Estimated by a model fitted to DFT

At the ML-estimated HSE06 level, the 1NN complex of the H interstitial with Be at a site normally held by Al in alpha-Al2O3 (R-3c) (remark: shallow levels aren't counted) shows a position of the +2/+1 level above the VBM of 0.52 eV.
At the estimated HSE06 level, the Hf_C-S_C pair in C (Fd-3m) shows a charge-conserving binding energy for Hf_C(0) + S_C(+1) → Hf_C–S_C(+1) of 0.23 eV.
At the estimated r2SCAN level, the +3 state of diffusing Mn interstitials in GeO2 (α-quartz) shows a migration enthalpy of 0.36 eV.
At the surrogate HSE06 level, Ba_Si bound to a nearest-neighbour Si vacancy [-2] in SiC (P63mc) (4H) shows a migration enthalpy of 3.99 eV.
According to ML-estimated HSE06, Fe replacing a Si atom next to Mg on the Si site in quartz (SiO2) (P3221) has a fixed-charge binding energy for Fe_Si(0) + Mg_Si(-1) → Fe_Si–Mg_Si(-1) of 1.42 eV.
According to estimated HSE06, As on N's site next to interstitial Fe in wurtzite AlN has an equilibrium binding energy at the conduction band's bottom of 0.34 eV.
At the ML-HSE level, Pd on Si's site next to interstitial vanadium (V, which isn't a vacancy) in diamond cubic Si (Fd-3m) shows a complex binding energy (isolated defects minus complex) for Pd$_{\mathrm{Si}}^{-}$ + vanadium$_{\mathrm{i}}^{0}$ -> (Pd$_{\mathrm{Si}}$-vanadium$_{\mathrm{i}}$)$^{-}$ of 1.51 eV.
At the ML-HSE06 level, a complex of the Lu_Hf substitutional defect and substitutional Mg on the Hf site at nearest-neighbour separation in ferroelectric orthorhombic HfO2 shows a neutral-state association energy of 1.04 eV.
According to surrogate HSE06, one O atom in an interstitial position immediately neighbouring an extra K atom between lattice sites in 2H-WSe2 has an energy released by the reaction K_i(+1) + O_i(-2) → K_i–O_i(-1) of 1.02 eV.
At the ML-estimated HSE06 level, a nearest-neighbor pair of a Cr_i interstitial and a cobalt atom at an interstitial site in monoclinic ZrO2 (P21/c) (remark: shallow levels aren't counted) shows a transition level for +4/+3 relative to the VBM of 2.19 eV.
According to ML-predicted HSE06, a pair made of an interstitial vanadium atom and an interstitial H atom in α-SnO has a binding energy of the complex (energy released on pairing) for (H_i–vanadium_i)⁴⁺ from H_i⁺ + vanadium_i³⁺ of -0.43 eV.
At the estimated HSE06 level, C substituting for Zr paired with Mn substituting for Hf in HfZrO4 (Pc) (an ordered alloy) (remark: shallow levels aren't counted) shows a location of ε(-5/-7) above the valence band edge of 5.4 eV.
According to surrogate HSE06, Te hopping via vacancies in YF3 (Pnma) (orthorhombic, on F's site, paired with a vacancy of F, charge 0) has a migration barrier of 1.69 eV.
According to estimated HSE06, As replacing a Ga atom next to substitutional La on the Ga sublattice in zinc-blende GaSb has a binding energy when E_F lies at the valence band's top of 0.15 eV.
According to estimated HSE06, a complex of a P_O substitution and a Cr_i interstitial in zircon (ZrSiO4) has a pair binding energy (P_O(-1) + Cr_i(-1) → P_O–Cr_i(-2)) of 0.41 eV.
According to ML-estimated HSE06, a complex of boron substituting for gallium and substitutional tin on the gallium sublattice in InGaZnO4 (P2/m) (an ordered alloy) has a binding energy with the Fermi level at the valence band's top of -0.08 eV.
According to surrogate HSE06, a complex of oxygen at a sulfur site and zinc substituting for tungsten in 2H-WS2 (P63/mmc) has a binding energy (positive if they attract) (O_S(0) + Zn_W(-2) → O_S–Zn_W(-2)) of 0.28 eV.
According to ML-predicted HSE06, the Fe_Si-Sr_Si pair in β-Si3N4 (remark: shallow levels aren't counted) has an energy of the +1/0 transition above the valence band top of 0.53 eV.
At the ML-predicted HSE06 level, the nearest-neighbour pair of the Cd_Ga substitutional defect and Sc occupying one Ga site in beta-Ga2O3 (C2/m) (remark: shallow levels aren't counted) shows a thermodynamic 0/-1 level above the valence band of 0.93 eV.
According to surrogate HSE06, the 1NN complex of Fe substituting for Sr with substitutional Mn on the Ti site in tetragonal SrTiO3 (remark: shallow levels aren't counted) has a position of the 0/-1 level above the VBM of 1.66 eV.
At the ML-estimated HSE06 level, the nearest-neighbour pair of the La_In substitutional defect and an extra Co atom between lattice sites in zinc-blende InP shows a binding energy (positive if they attract) (La_In(0) + Co_i(+1) → La_In–Co_i(+1)) of 0.15 eV.
According to ML-estimated r2SCAN, the +2 state of Ca in interstitial configuration in Sc2O3 (Ia-3) (bixbyite) has an energy barrier for diffusion (excluding formation) of 1.83 eV.
According to surrogate HSE06, Re on the In sublattice with the K_i defect as its nearest neighbour in bixbyite In2O3 (Ia-3) (remark: shallow levels aren't counted) has a +2/+1 ionization level above the VBM of 2.47 eV.
At the ML-predicted HSE06 level, substitutional I on the Ge sublattice next to Mg in place of one Ge atom in diamond-cubic Ge shows a binding energy at E_F = the valence band's top of 2.2 eV.
According to ML-HSE06, a complex of substitutional C on the O sublattice and Hf in place of one Y atom in bixbyite Y2O3 has a binding energy of the +2 complex of 0.33 eV.
At the surrogate r2SCAN level, the interstitial H atom in the +1 charge state in zinc-blende BAs shows a migration barrier of 0.59 eV.
At the estimated HSE06 level, the nearest-neighbour pair of an interstitial N atom and one Fe atom in an interstitial position in anatase TiO2 (remark: shallow levels aren't counted) shows an energy of the +7/+5 transition below the conduction band bottom of 2.38 eV.
According to estimated HSE06, As on Ga's site next to interstitial N in alpha-GaN has a binding energy of the neutral pair of 1.85 eV.
According to ML-predicted HSE06, the nearest-neighbour configuration of substitutional Re on the Zn site and an interstitial Cu atom in zinc-blende ZnSe (F-43m) has a binding energy, neutral complex from neutral partners of 0.96 eV.
According to estimated HSE06, the nearest-neighbour pair of the Se_O substitutional defect and one H atom in an interstitial position in tetragonal rutile SnO2 has a binding energy for all-neutral constituents of 0.15 eV.
At the ML-r2SCAN level, Ge migration by the vacancy mechanism in Rh (Fm-3m) (fcc, on Rh's site, paired with a vacancy of Rh) shows a migration barrier of 1.54 eV.
At the estimated HSE06 level, a complex of Cl replacing an O atom and Y on the Zn site in wurtzite ZnO (P63mc) shows a binding energy of the pair in charge state +2 of -0.66 eV.